Compound	Functional	Remark	Work of separation W_sep [J m-2]
layered lithium niobite (0001) on top of cubic indium phosphide (111)A, fit 4	ML-r2SCAN+rVV10	this method failed a lab check	0.95
orthorhombic Ru2Si(010) on top of tetragonal BaHfN2(001)	ML-r2SCAN+rVV10	this method failed a lab check	1.12
tetragonal Hf3Ge(100) on top of silicon carbide (110) (F-43m)	ML-r2SCAN+rVV10	this method failed a lab check	3.87
Fm-3m ZrO2(110) on Pnma Ca2Si(001)	ML-r2SCAN+rVV10	this method failed a lab check	1.51
cubic SrPd2(111) on top of tetragonal tellurium dioxide (110), fit 2	ML-r2SCAN+rVV10	this method failed a lab check	2.66
P63/mmc MoS2(0001) on Fm-3m ThGe(100)	ML-r2SCAN+rVV10	this method failed a lab check	0.63
rhombohedral PdCoO2(01-12) on top of tetragonal tungsten trioxide (001)	ML-r2SCAN+rVV10	this method failed a lab check	0.70
cubic hafnium nitride (100) on top of indium monoselenide (0001) (P63/mmc)	ML-r2SCAN+rVV10	this method failed a lab check	1.08
hexagonal gallium(II) sulfide (0001) on top of hexagonal BaAgSb(10-10)	ML-r2SCAN+rVV10	this method failed a lab check	0.22
B1 lithium fluoride (100) on top of D0a Cu3Al(100), fit 2	ML-r2SCAN+rVV10	this method failed a lab check	0.47
cubic SiC2N4(110) on top of trigonal zirconium disulfide (0001)	ML-r2SCAN+rVV10	this method failed a lab check	0.16
D0a Cu3Al(100) on top of cubic cadmium selenide (110)	ML-r2SCAN+rVV10	this method failed a lab check	1.02
Fm-3m Co2MnSi(110) on Pca21 HfO2(110)	ML-r2SCAN+rVV10	this method failed a lab check	1.76
cubic TiPtSn(110) on top of cubic VFeSb(110)	ML-r2SCAN+rVV10	this method failed a lab check	3.74
Pm-3m RuAl(111) on P-1 Bi4O7(010)	ML-r2SCAN+rVV10	this method failed a lab check	2.43
orthorhombic rhodium(III) oxide (100) on top of loellingite iron diarsenide (010)	ML-r2SCAN+rVV10	this method failed a lab check	1.90